Q: What does an ML model of the study of a defect (r2SCAN, against HSE06's band edges, with one trapped carrier's self-interaction removed) give for a nitrogen atom occupying an oxygen lattice site in W₂CuLuO₈ in P2/c (remark: further charges may be stable)?
A: The defect formation energy at mid-gap under the most favorable growth conditions is 2.38 eV.

Q: What does ML-RPBE give for the (312) surface of NaCd9In5Ge2Au7 in I4/mcm?
A: The E_ads(O) from RPBE is 0.35 eV.